Surrogate-model predictions

crystal; theory; remark; interfacial work of separation [J/m²]
P-43m Cu3VS4(110) on P21/m ZrS3(001); ML-r2SCAN+rVV10; -; 0.58
F-43m SiC(100) on Pnnm CaBr2(010); ML-r2SCAN+rVV10; -; 1.53
cubic Ir(110)/cubic RuTe₂(110) junction; ML-r2SCAN+rVV10; this method failed a lab check: work of separation; 3.08
C11b TaNi₂(110)/anti-K2NiF4-type Ca₄P₂O(001) junction; ML-r2SCAN+rVV10; this method failed a lab check: work of separation; 1.69
D8m W₅Si₃(101)/orthorhombic LaGaO₃(110) junction; ML-r2SCAN+rVV10; this method failed a lab check: work of separation; 2.23
CrB-type NiB(010)/β-Co(111) junction; ML-r2SCAN+rVV10; -; 3.82
Fm-3m Xe(110) on Fm-3m KBr(100); ML-r2SCAN+rVV10; -; 0.11
tetragonal TaAs(103)/cubic LuPd(100) junction; ML-r2SCAN+rVV10; -; 3.05
CaCu5-type ThIr₅(11-21)/hexagonal Be(10-11) junction; ML-r2SCAN+rVV10; -; 4.44
Pmc21 AlGaN2(100) [wurtzite (11-20)] on P42/mnm GeO2(100); ML-r2SCAN+rVV10; -; 1.04
cubic ScS(100)/tetragonal Ba₂CaWO₆(001) junction; ML-r2SCAN+rVV10; this method failed a lab check: work of separation; 0.97
tetragonal PaAs₂(001)/L12-ordered CuAu₃(100) junction; ML-r2SCAN+rVV10; -; 2.14